Estimates, from a fitted model

Columns: ML-estimated ionization energy [eV]; ML-estimated bandgap [eV]; ML-estimated Vickers hardness H_V [GPa]
Hf0.0388Zr0.9312Se2 is 6.15 1.1 1.7
CH6NSnI2.4Br0.6 (Pm-3m) is 5.44 1.4 1.0
CuScSF is 5.00 2.1 4.3
Al0.69Sc0.31N is 5.10 4.7 15
SrTi0.97Nb0.03O3 is 7.00 3.2 9
Sr3GeI2 is 3.66 1.3 1.4
cubic OH6NSnI3 (Pm-3m, no. 221) is 5.47 2.1 1.0
SnH5CI3N1.2Ge0.8 is 5.37 1.5 1.3
monoclinic PH9PtC3O2 (P21/c, no. 14) is 6.87 3.6 1.6
Zn1.6Sn0.4N2 is 5.52 1.5 8
Kr0.92Re0.08 is 9.59 7.7 0.51
Li0.2Zn0.05Cd0.95P2 is 5.22 1.7 4.6
orthorhombic Li2PbO4S4N4 (Pbca, no. 61) is 6.63 3.0 1.5
ZrO1.79Se0.21 is 6.99 3.8 10
K3Sb2I9 is 5.93 2.0 0.46
AgPN2 is 6.31 3.5 13